Machine-learning estimates, not calculations

Task: estimate the estimated HSE06 result for mobile interstitial B carrying total charge -1 in wurtzite GaN.
Answer: migration energy 1.86 eV

Q: What does ML-predicted HSE06 give for the C_Si-Ga_Si complex in beta-Si3N4?
A: The binding energy for E_F pinned at mid-gap is 0.22 eV.

Q: What does ML-predicted HSE06 give for Ge on Si's site next to Na on Si's site in 3C-SiC (F-43m) (remark: shallow levels aren't counted)?
A: The thermodynamic charge transition level (-1/-2) from the valence band is 1.33 eV.

Task: estimate the surrogate HSE06 result for the Mn_Zr-P_Zr pair in monoclinic ZrO2 (remark: shallow levels aren't counted).
Answer: CBM-referenced depth of ε(+2/+1) 4.14 eV

Q: What does ML-predicted HSE06 give for Sn at a Ti site beside a Mo atom occupying a Ti site in anatase TiO2 (I41/amd) (remark: shallow levels aren't counted)?
A: The +2/+1 transition level relative to the CBM (downward) is 0.72 eV.

Q: What does ML-estimated HSE06 give for C in place of one O atom next to Re replacing a Be atom in wurtzite BeO (P63mc)?
A: The binding energy (positive if they attract) (between neutral defects) is 6.15 eV.

Task: estimate the surrogate r2SCAN result for Mo migration by the vacancy mechanism in NiSi2 (Fm-3m) (fluorite-type, on Si's site, paired with a vacancy of Si).
Answer: long-range migration barrier 1.92 eV

Q: What does ML-estimated r2SCAN give for interstitial H diffusion in SiO2 (P3221) (α-quartz, charge -1)?
A: The migration barrier is 0.74 eV.

Task: estimate the ML-estimated HSE06 result for substitutional zinc on the gallium sublattice beside strontium in place of one gallium atom in β-Ga2O3.
Answer: neutral complex dissociation energy 0.56 eV

Q: What does ML-HSE06 give for a lithium interstitial paired with a nitrogen interstitial in monoclinic HfO2 (remark: shallow levels aren't counted)?
A: The E(+2/0) − E_VBM is 2.24 eV.

Q: What does ML-HSE give for a pair made of a vanadium interstitial defect and a substitutional C impurity at the O site in hexagonal La2O3?
A: The complex binding energy (positive = bound) for C_O^{-} + vanadium_i^{2+} ⇌ (C_O-vanadium_i)^{+} is 1.92 eV.

Q: What does ML-r2SCAN give for Sn_i with charge +4 in Cu2O (Pn-3m) (cuprite)?
A: The kinetic barrier to long-range diffusion is 1.09 eV.

Q: What does ML-HSE06 give for one As atom in place of a host C atom in the first coordination shell of Pt at a site normally held by C in diamond?
A: The stabilization energy of the pair in As_C(+1) + Pt_C(0) → As_C–Pt_C(+1) is 0.09 eV.

Task: estimate the ML-HSE06 result for the Te_O-V_Ge complex in quartz-type GeO2 (remark: shallow levels aren't counted).
Answer: +2/+1 ionization level above the VBM 2.11 eV

Q: What does surrogate HSE06 give for Y on Zn's site next to interstitial H in zinc-blende ZnTe?
A: The binding energy of the complex formed via Y_Zn(+1) + H_i(+1) → Y_Zn–H_i(+2) is -0.08 eV.

Q: What does estimated HSE06 give for Be on Al's site next to Sn on Al's site in α-Al2O3 (R-3c) (remark: shallow levels aren't counted)?
A: The ε(+2/+1) referenced to the valence band edge is 0.48 eV.

Task: estimate the surrogate HSE06 result for the nearest-neighbour pair of As occupying one O site and the Al-on-Ga substitution in InGaZnO4 (P2/m) (an ordered alloy).
Answer: neutral complex dissociation energy -0.05 eV

Task: estimate the surrogate HSE06 result for the 1NN complex of the Mn_Al substitutional defect with Li substituting for Al in wurtzite AlN (remark: shallow levels aren't counted).
Answer: position of the -2/-3 level above the VBM 3.7 eV

Q: What does surrogate r2SCAN give for Ti in interstitial configuration carrying total charge +2 in silicon?
A: The rate-limiting migration barrier is 1.52 eV.

Q: What does ML-r2SCAN give for Li_Ga + V_Ga complex [-1] in GaSb (zinc-blende)?
A: The diffusion barrier is 1.53 eV.

Q: What does estimated HSE06 give for a nearest-neighbor pair of Nb substituting for La and a C atom occupying a La site in rhombohedral LaAlO3 (remark: shallow levels aren't counted)?
A: The (-1/-3) level measured from the valence band maximum is 4.03 eV.

Task: estimate the ML-estimated HSE06 result for a vacancy of Si next to interstitial Mn in orthorhombic Si2N2O (remark: shallow levels aren't counted).
Answer: -2/-3 level, VBM-referenced 5.05 eV

Q: What does ML-estimated HSE06 give for the nearest-neighbour configuration of Si occupying one Y site and an extra Mn atom between lattice sites in cubic Y2O3 (Ia-3)?
A: The neutral-state association energy is 1.6 eV.

Q: What does estimated HSE06 give for substitutional Be on the Zn sublattice paired with a Li_i interstitial in zincite (ZnO)?
A: The energy gain upon Be_Zn(0) + Li_i(+1) → Be_Zn–Li_i(+1) is 0.21 eV.

Task: estimate the ML-estimated r2SCAN result for S_int carrying total charge +2 in YOF (R-3m) (rhombohedral).
Answer: rate-limiting migration barrier 1.49 eV

Q: What does ML-estimated HSE06 give for Ta occupying one Ga site immediately neighbouring the Fe interstitial in zinc-blende GaAs (remark: shallow levels aren't counted)?
A: The +2/+1 ionization level above the VBM is 0.58 eV.

Q: What does estimated r2SCAN give for interstitially diffusing Pd in the 0 charge state in GaP (zinc-blende)?
A: The activation energy for migration is 0.4 eV.

Task: estimate the ML-HSE06 result for the nearest-neighbour pair of a single P atom replacing O and La at a site normally held by Zr in HfZrO4 (Pc) (an ordered alloy).
Answer: neutral binding energy 2.64 eV

Q: What does ML-estimated HSE06 give for a single Al atom replacing Ga and a single Ta atom replacing Ga side by side in In0.5Ga0.5As, with In and Ga in alternate (001) planes (the real alloy is mostly random) (remark: shallow levels aren't counted)?
A: The thermodynamic +1/0 level above the valence band is 0.61 eV.

Task: estimate the ML-HSE06 result for the Be_i defect and the B-on-Ge substitution side by side in diamond-cubic Ge (Fd-3m).
Answer: association energy for B_Ge(-1) + Be_i(0) → B_Ge–Be_i(-1) 0.42 eV

Task: estimate the surrogate HSE06 result for mobile interstitial Si in the +2 charge state in LiTaO3 (rhombohedral).
Answer: migration barrier 1.64 eV

Task: estimate the estimated HSE06 result for Ta migration by the vacancy mechanism in CdTe (F-43m) (zinc-blende, on Cd's site, paired with a vacancy of Cd, charge -2).
Answer: migration barrier 1.45 eV